Estimated by a model fitted to DFT

* Y2O3 in Ia-3, P migration by the vacancy mechanism, bixbyite, on O's site, paired with a vacancy of O, charge +1: ML-predicted HSE06 diffusion barrier 1.77 eV
* β-Si3N4 in P63/m, B at a Si site next to Sn replacing a Si atom: ML-HSE06 binding energy of the neutral pair 0.32 eV
* monoclinic HfO2, Ag on Hf's site next to F on O's site: ML-estimated HSE06 binding energy (positive if they attract) (between neutral defects) 5.47 eV
* LiTaO3 in R3c, Ag migration by the interstitial mechanism, rhombohedral, charge 0: estimated r2SCAN long-range migration barrier 1.2 eV
* zinc-blende AlAs in F-43m, complex of substitutional Cl on the As sublattice and a Ga_Al substitution: estimated HSE06 complex binding energy, Cl_As(+2) + Ga_Al(0) → Cl_As–Ga_Al(+2) 0.21 eV
* monoclinic ZrO2, N_i interstitial beside Nb at a Zr site: estimated HSE06 complex binding energy for total charge +4 0.03 eV
* alpha-quartz SiO2 in P3221, V_O-H_i complex: ML-HSE06 (remark: shallow levels aren't counted) E(+1/0) − E_VBM 5.48 eV
* orthorhombic Si2N2O, Sr in interstitial configuration [+2]: ML-estimated r2SCAN rate-limiting migration barrier 1.16 eV
* Si-I, Sn substituting for Si adjacent to a single Ag atom replacing Si: ML-HSE06 binding energy (positive if they attract) (Ag_Si(+1) + Sn_Si(0) → Ag_Si–Sn_Si(+1)) 0.34 eV
* 4H-SiC, Ga on C's site next to O on C's site: ML-estimated HSE06 binding energy of the pair in charge state -1 0.98 eV
* h-BN in P63/mmc, interstitial C atom paired with interstitial Cr at nearest-neighbour distance: surrogate HSE06 binding energy associated with C_i(+1) + Cr_i(+1) → C_i–Cr_i(+2) 1.26 eV
* SiGe in F-43m, 0 state of the interstitial Ag atom, ordered zinc-blende: surrogate HSE06 kinetic barrier to long-range diffusion 0.52 eV
* C in Fd-3m, vacancy of C next to interstitial Cl: ML-HSE06 (remark: shallow levels aren't counted) +1/0 level relative to the VBM 0.92 eV
* HfZrO4 in Pc, migration of interstitial nitrogen, ordered ferroelectric, charge -1: surrogate r2SCAN hopping barrier for long-range diffusion 1.07 eV
* wurtzite GaN, Cd on Ga's site next to Ti on Ga's site: ML-estimated HSE06 binding energy for Cd_Ga(0) + Ti_Ga(+1) → Cd_Ga–Ti_Ga(+1) 0.25 eV
* BeO, mobile interstitial Ta in the +2 charge state, wurtzite: estimated HSE06 diffusion barrier 1.76 eV
* GeO2 in P3121, Mo_int [+1], α-quartz: ML-estimated r2SCAN activation energy for migration 0.86 eV
* GaSb in F-43m, vacancy-mediated copper diffusion, zinc-blende, on Ga's site, paired with a vacancy of Ga, charge +1: ML-estimated r2SCAN energy barrier for diffusion (excluding formation) 1.42 eV
* germanium, extra N atom between lattice sites with the K interstitial as its nearest neighbour: estimated HSE06 (remark: shallow levels aren't counted) transition level above valence band (+2/+1) 0.02 eV
* InGaZnO4 in P2/m, complex of silicon substituting for indium and yttrium substituting for gallium, an ordered alloy: ML-HSE06 binding energy (positive if they attract) (Fermi level at the conduction band's bottom) 0.31 eV
* MgO in Fm-3m, mobile interstitial Cl in charge state +1, rock-salt: ML-estimated HSE06 migration barrier 1.61 eV
* hafnon, HfSiO4, Be in place of one Si atom paired with a Mn interstitial: ML-predicted HSE06 binding energy (positive if they attract) (between neutral defects) 7.51 eV
* α-Al2O3, Ga_Al-Ni_i pair: ML-estimated HSE06 energy released by the reaction Ga_Al(0) + Ni_i(+1) → Ga_Al–Ni_i(+1) 0.11 eV
* hexagonal La2O3 in P-3m1, W occupying one La site next to a vacancy left by a missing La atom: ML-estimated HSE06 (remark: shallow levels aren't counted) transition level below conduction band (-4/-5) 0.17 eV